All values below are estimates from a machine-learned model of what the named method would give, not calculations or measurements. Some random noise has been added.

We consider a vacancy of Si next to Cd on Si's site in zinc-blende SiGe (F-43m, an ordered alloy), for which the ML-predicted HSE06 Eb (neutral defects, energy cost of separating the pair) is about 1.5 eV.
If ML-predicted r²SCAN is used for an overlayer of Ta (110) on TiN (110) with 6.8 atoms/nm² of Si at the buried interface (remark: not checked against measurements), the resulting work of separation is about 2.8 J/m2.
For vanadium at an interstitial site complexed with a substitutional Fe dopant in diamond-cubic Ge, the Eb for neutral defects (> 0 is attractive) at the ML-predicted HSE06 level of theory is 3.0 eV.
For the interstitial detachment energy (cost of moving the added interstitial far from the cluster, all species neutral) of the complex formed when an interstitial Hf atom joins a monovacancy with four Bi substituted in its first shell in silicon-I, ML-predicted HSE06 yields 0.7 eV.
The ML-predicted HSE06 data give the Eb (positive if bound) for neutral defects for a substitutional Al impurity paired with a substitutional Cd impurity (Al_{Ge}–Cd_{Ge}) in diamond-cubic germanium (Fd-3m) as about 0.1 eV.
For the complex formed by a hafnium interstitial and a tantalum-for-silicon substitution in zinc-blende SiGe (ordered arrangement of the alloy atoms), ML-predicted HSE06 gives the binding energy (positive if they attract) (between neutral defects) as 1.7 eV.
For the CuPd (110)/YVO4 (100) interface with 1.2e15 atoms/cm² of B (remark: not checked against measurements), the ML-predicted r²SCAN relaxed interfacial work of separation is 0.58 J/m2.
In ML-predicted r²SCAN, the relaxed separation work (lower of the values for leaving the impurity on the film or on the substrate) associated with BaWO4 (001) covered first with 8.7 atoms/nm² of Mn and then with Tl (0001) (remark: not checked against measurements) is 0.5 J/m2.
